These calculated values have been blurred a little, so none is exact.

Here the transition level above valence band (+2/+1) for a hafnium vacancy defect in zircon-type HfSiO₄ (remark: the host may rearrange around v_Hf(+2); the host may rearrange around v_Hf(+1)) is given by approximate PBE0 as 1.2 eV.
In the approximate HSE06 description of a magnesium–vacancy defect pair (Mg_Si–v_C) in 4H-SiC (P6₃mc), the transition level above valence band (-1/-2) is 2.58 eV.
At the approximate PBE0 level, the transition level above valence band (-1/-2) for a lutetium–tungsten defect pair (Lu_Hf–W_Hf) in m-HfO₂ is 5.34 eV.
For an oxygen–vacancy defect pair (O_Se–v_Se) in 2H-WSe₂, the transition level above valence band (0/-1) expected from approximate HSE06 is 0.96 eV.
The value we adopt for the approximate PBE0 transition level above valence band (0/-1) of a sulfur–vacancy defect pair (S_N–v_N) in wurtzite AlN is 5.0 eV.
For a carbon–chlorine defect pair (C_Al–Cl_O) in corundum (Al₂O₃) (remark: C_Al–Cl_O(-3) has rearranged away from the named sites; C_Al–Cl_O(-4) can rearrange into a lower defect; C_Al–Cl_O(-4) has rearranged away from the named sites; C_Al–Cl_O(-4) may not be converged; C_Al–Cl_O can rearrange into a lower defect), approximate r2SCAN gives the transition level above valence band (-3/-4) as about 6.12 eV.
The predicted transition level above valence band (-1/-2) for a boron–scandium defect pair (B_Mg–Sc_Mg) in MgO (Fm3̄m) (remark: B_Mg–Sc_Mg(-2) has rearranged away from the named sites), using approximate HSE06, is 5.84 eV.
Applied to a boron–beryllium defect pair (B_Ga–Be_Ga) in wurtzite GaN (P6₃mc), approximate HSE06 gives the transition level above valence band (0/-1) as 1.41 eV.
